Machine-learning estimates for real and hypothetical materials (not first-principles results)

Compound; Functional; Remark; ΦBp [eV]
ZnTe(110) covered by TaIr3; ML-r2SCAN with HSE06 band edges; this method failed a lab check; 0.9
Ge(001) covered by Sc5Sn3; ML-r2SCAN with HSE06 band edges; this method failed a lab check; 0.3